Re: ML-estimated band gap energy of Mn1 O4 Ru1
It's 0.28 eV.
The ML-estimated band gap of As1 Hg2 Sb1 Se5 is 2.0 electron volts at ambient temperature.
Ba1 Bi1 Br1 O2? ML-estimated fundamental gap is 3.43 eV.
The ML-estimated band gap of Co1 Cs1 Se2 is 0.63 eV.
Example 2.3. Al1 Mo2 O8 Ta1 has an ML-estimated band gap of 0.69 eV.
The ML-estimated band gap exhibited by Na$_{0.28}$K$_{0.72}$AsSe$_2$ (Cc, monoclinic) is 2.23 electron volts.
A: V$_{0.05}$Nb$_{0.95}$Cu$_3$Se$_4$ has an ML-estimated band gap of 2.08 electronvolts.
Key facts about Zn0.96Cd0.04O
• ML-estimated E_g: 2.84 eV